{"formula": "In0.0625Al0.875Ga0.0625N/In0.0625Al0.9375N on GaN(0001)", "xc": "ML-HSE06+SOC", "remark": "this method failed a lab check", "barrier height for electrons going from In0.0625Al0.875Ga0.0625N to In0.0625Al0.9375N [eV]": 0.1}
{"formula": "InAs/Mg0.3125Zn0.6875Te, pseudomorphic on CdTe(001)", "xc": "ML-HSE06+SOC", "remark": "this method failed a lab check", "barrier height for electrons going from InAs to Zn0.6875Mg0.3125Te [eV]": 1.6}